| crystal | theory | remark | result |
|---|---|---|---|
| InAs/Al₀.₅Ga₀.₅As₀.₅P₀.₅, strained to GaAs (001) | ML-HSE06 with spin–orbit coupling | this method failed a lab check | valence band lineup (InAs measured from Al₀.₅Ga₀.₅As₀.₅P₀.₅) 0.76 eV |
| Al₀.₅In₀.₅As/Zn₀.₄₃₇₅Cd₀.₃₁₂₅Mg₀.₂₅Se₀.₆₂₅Te₀.₃₇₅, strained to Ge (110) | ML-HSE06 with spin–orbit coupling | this method failed a lab check | valence band lineup (In₀.₅Al₀.₅As measured from Zn₀.₄₃₇₅Cd₀.₃₁₂₅Mg₀.₂₅Se₀.₆₂₅Te₀.₃₇₅) 0.27 eV |